## MgAg3Bi4Rh16 in C2/m
ML-r2SCAN meta-GGA results
ε2^inter(5 eV): 6.14

## intermetallic Mn3Au in P31m
ML-r2SCAN meta-GGA results
ε2^inter(5 eV): 7.13

## ZrTi2Ga3Mo6 in P21
ML-r2SCAN meta-GGA results
ε2^inter(5 eV): 11.8

## Y3AlZn3 in C2/m
ML-r2SCAN meta-GGA results
ε2^inter(5 eV): 7.62

## lanthanum palladium platinum carbide La12PdPtC2 in Imm2
ML-r2SCAN meta-GGA results
ε2^inter(5 eV): 5.29

## RbLa4Hf2ScP8 in P-43m
ML-r2SCAN meta-GGA results
ε2^inter(5 eV): 8.30

## intermetallic Nb4In in Fmmm
ML-r2SCAN meta-GGA results
ε2^inter(5 eV): 13.2

## intermetallic Ta5Dy3 in P4/mmm
ML-r2SCAN meta-GGA results
ε2^inter(5 eV): 10.0